Compound & Symmetry & System & Theory & Remark & Result \\
\hline
amorphous Zr0.7Y0.3S1.85 on monolayer MoSe2 & - & - & ML-r2SCAN with hybrid band edges & a learned potential made the glass; this method failed a lab check & electron barrier height 0.81 eV \\
interface of MgSe0.8125S0.1875 with Mg0.4375Hg0.5625S (substrate: Zn0.75Cd0.25Se(001)) & - & - & ML-HSE06 with spin–orbit coupling & this method failed a lab check & VBM of MgS0.1875Se0.8125 relative to Hg0.5625Mg0.4375S -0.35 eV \\
Ca2Mg2As3(010) surface & #12 & from the bulk band edges & ML-HSE06 & - & valence band maximum below the vacuum level 4.10 eV \\
amorphous Si52Y36B12 oxide & - & - & ML-r2SCAN with HSE06's shift & a learned potential made the glass; this method failed a lab check & estimated optical band gap (Tauc) 6.49 eV \\
a-As14Te14S72 & - & - & ML-r2SCAN+D3 & a learned potential made the glass & ΔEf 0.04 eV atom⁻¹ \\
Cr6As2H & Fm-3m & - & ML-r²SCAN & - & estimated electronic band gap 0.00 eV \\
Cs9Ag3As2I6 & #166 & - & ML-r2SCAN+rVV10 & - & estimated electronic band gap 1.69 eV \\
a-Si0.82Y0.18O0.975N0.623 & - & - & ML-HSE06 & a learned potential made the glass & estimated energy gap including band tails 4.49 eV \\